orthorhombic AuPS (Pnma); ML-r²SCAN; ρ_calc: 6.73 g/cm^3
orthorhombic ThCoDy (Pnma); ML-r²SCAN; maximum plasma frequency: 3.00 eV
monoclinic ordered AgGaTe1.5Se0.5 (C2); ML-r²SCAN+rVV10; ⟨ωph⟩: 122 cm^-1
tetragonal Rh2Zn16Hf3Y3 (P4/mbm); ML-r²SCAN; interband part of Im ε(ω) at a photon energy of 5 eV: 9.0
orthorhombic Ga3Pd4Si (Pmmm); ML-r²SCAN; ρλ: 12.6 ×10⁻¹⁶ Ω m²
cubic Ta2ZnO4 (Fd-3m), evaluated at temperature T = 300 K; ML-r²SCAN+U; lattice thermal diffusivity: 6.8 mm²/s
LaCuPb2 (P4/nmm); ML-r²SCAN+rVV10; cohesive energy per atom with spin-orbit coupling (SOC): 3.69 eV atom⁻¹
tetragonal La6In3Ge12Sb2Au17 (P-4m2); ML-r²SCAN; absorptance averaged over the solar spectrum in the opaque limit: 39.3 %
tetragonal Li14Cs7Br6Cl3O6 (I4/mmm), evaluated at temperature T = 300 K; ML-r²SCAN; κ_lat (grain size 100 nm): 0.74 W/(m·K)
orthorhombic RhNi2Mo (Pmm2); ML-r²SCAN; interband part of Im ε(ω) at a photon energy of 0.75 eV: 62
trigonal KPaAs2O8 (P-3m1); ML-r²SCAN shifted to the HSE06 gap; zero-frequency electronic refractive index: 1.67
ZrO2(110) (Fm-3m)/TmCrSb(110) (F-43m); ML-r²SCAN+rVV10; interface dipole potential step ΔV: -1.52 eV
triclinic AlHfCaNaSiO7 (P-1); ML-r²SCAN; estimated smallest direct gap: 5.39 eV
ZrTaAu2Ni4Sb4 (I-4); ML-r²SCAN; maximum atomic magnetic moment μ_max: 0.322 μB
trigonal NpCaCsCl6 (P-31c); ML-r²SCAN+rVV10 shifted to the HSE06 gap; refractive index at 589 nm for light polarized along c: 1.60
triclinic MgS2O7 (P-1), evaluated at temperature T = 300 K; ML-r²SCAN; lattice thermal diffusivity: 0.94 mm²/s
Y3BSe6 (Cmc21); ML-r²SCAN+rVV10 shifted to the HSE06 gap; photovoltaic efficiency limit of a 0.5 μm film from direct optical transitions: 10.4 %
orthorhombic CuGa2ZnSr2 (Pnma); ML-r²SCAN; ρλ: 22.7 ×10⁻¹⁶ Ω m²
MnNbMoO6 (P42nm); ML-r²SCAN+U; universal anisotropy index A^U: 1.48
rhombohedral ZnCuS2 (R3m); ML-r²SCAN; reflectivity (450 nm): 10.5 %
MoP2(021) (Cmc2_1) contact to RbLuSe2(0001) (R-3m), coincidence cell 2; ML-r²SCAN+rVV10 with HSE06 band edges (remark: this method failed a lab check); p-type Schottky barrier: 0.03 eV
orthorhombic Au4Sn3Cu6Nb6Hf3 (Cmcm); ML-r²SCAN; d ln μ/d ln V of the magnetic moment μ: 4.40
Al(110) (Fm-3m)/CuAu3(110) (Pm-3m); ML-r²SCAN+rVV10; contact potential difference: -0.75 eV
orthorhombic AgCuZrBaTe3S (Cmcm); ML-r²SCAN and r²SCAN+rVV10; refr. index: 3.43
triclinic C2H14Mn2F2O10Sn2 (P1); ML-r²SCAN+U+rVV10; mean-field transition temperature TMF: 8.2 K
tetragonal Ga3AuAg4La2 (P-4m2); ML-r²SCAN; interband part of Im ε(ω) at a photon energy of 1 eV: 33.7
rhombohedral SnMgAsP (R3m), evaluated at temperature T = 300 K; ML-r²SCAN; percentage of lattice thermal conductivity from wave-like tunnelling: 0.2
orthorhombic DyOI (Pmmn); ML-r²SCAN+rVV10; ΔE(VB1–VB2): 0.053 eV
triclinic Cr2Mn2Ca3As4N2 (P1); ML-r²SCAN; DOS at EF: 0.203 per eV per atom
hexagonal Pt2LiTe3 (P6_3mc); ML-r²SCAN; magnetic moment: 0.000 μ_B/atom
cubic ZnMnCo2 (Fm-3m); ML-r²SCAN; wavelength at the reflectance minimum: 594 nm
orthorhombic In6Nb3Mg3Na3O22 (C222_1), evaluated at temperature T = 300 K; ML-r²SCAN; percentage of lattice thermal conductivity from wave-like tunnelling: 23.5